non-crystalline Fe-Co-Hf-B (34 at.% Co, 12 at.% Hf and 10 at.% B, balance Fe)
functional: ML-DFT (r2SCAN)
remark: a learned potential made the glass
energy of formation: -0.01 eV/atom

amorphous Ti51As45In4 oxide
functional: ML-r2SCAN+rVV10
remark: a learned potential made the glass
energy of formation: -2.45 eV/atom

amorphous S43Ti38Pb19 oxide
functional: ML-r2SCAN+rVV10
remark: a learned potential made the glass
energy of formation: -2.34 eV/atom

Se-Ge-Ag-As glass (23 at.% Ge, 7 at.% Ag and 6 at.% As, balance Se)
functional: ML-r2SCAN+rVV10
remark: a learned potential made the glass
energy of formation: -0.13 eV/atom

amorphous Si57P25Mg18 oxide
functional: ML-r2SCAN+rVV10
remark: a learned potential made the glass
energy of formation: -2.81 eV/atom

Ge-Sb-Se glass (22 at.% Sb and 15 at.% Se, balance Ge)
functional: ML-r2SCAN+rVV10
remark: a learned potential made the glass
energy of formation: 0.10 eV/atom

amorphous Hf81Nb19 oxide
functional: ML-r2SCAN+rVV10
remark: a learned potential made the glass
energy of formation: -3.55 eV/atom

amorphous Zr79La21 oxide
functional: ML-r2SCAN+rVV10
remark: a learned potential made the glass
energy of formation: -3.71 eV/atom

Zr21.7Sc10.5Hf5.2O48.8N13.8 glass
functional: ML-r2SCAN+rVV10
remark: a learned potential made the glass
energy of formation: -3.24 eV/atom

Ti-Al-Si-O glass (cation ratio Ti:Al:Si = 58:36:6)
functional: ML-r2SCAN+rVV10
remark: a learned potential made the glass
energy of formation: -3.24 eV/atom

amorphous Sr48Si39P13
functional: ML-DFT (r2SCAN)
remark: a learned potential made the glass
energy of formation: -0.58 eV/atom

non-crystalline Ti-W-Zn (43 at.% W and 7 at.% Zn, balance Ti)
functional: ML-DFT (r2SCAN)
remark: a learned potential made the glass
energy of formation: 0.19 eV/atom